{"compound": "Mo3Pd6Rh3Zn", "space_group": "Cmcm", "method": "ML-r²SCAN", "ρλ product along the best axis [×10⁻¹⁶ Ω m²]": 11.3}
{"compound": "LaPtAu", "space_group": "Cmcm", "method": "ML-r²SCAN", "electronic DOS at the Fermi energy [per eV per atom]": 0.452}
{"compound": "BeLi2O4Si", "space_group": "Pc", "method": "ML-r2SCAN with spin–orbit coupling", "r2SCAN+SOC band gap [eV]": 7.00}
{"compound": "Br6Cd3H5Na", "space_group": "Pm", "method": "ML-r2SCAN with spin–orbit coupling", "conduction-band spin splitting [meV]": 0.0}
{"compound": "Bi3CoO6", "space_group": "R-3", "method": "ML-r²SCAN", "band center of the strongest IR absorption [cm⁻¹]": 338}
{"compound": "CCaCo", "space_group": "P4_2/nnm", "method": "ML-r²SCAN", "largest atomic magnetic moment [Bohr magnetons]": 0.97}
{"compound": "CuN2Ni2Rb2", "space_group": "Cmce", "method": "ML-r²SCAN", "largest atomic magnetic moment [Bohr magnetons]": 0.56}
{"compound": "TiSr5Zn4", "space_group": "P4/mmm", "method": "ML-r²SCAN", "mass per unit volume [g/cm^3]": 4.17}